Q: What does ML-r2SCAN give for ScRh3Sb2 [C2/m, monoclinic]?
A: The predicted bandgap is 0.00 eV.

Q: What does ML-r2SCAN give for V2Zn5Ga5Rh12 [Immm, orthorhombic]?
A: The predicted bandgap is 0.00 eV.

Task: estimate the ML-r²SCANh result for BaSnO2 [P2_1/c, monoclinic].
Answer: predicted bandgap 2.44 eV

Q: What does ML-r²SCAN+U give for Ba2Ca2Fe4O11 [Cmmm, orthorhombic]?
A: The predicted bandgap is 0.00 eV.